Predictions of a model fitted to DFT

triclinic C10H9NO5S (space group P-1), neutral C vacancy (V_{C}), C-rich growth conditions
functional: ML-r²SCAN
defect formation energy: 0.34 eV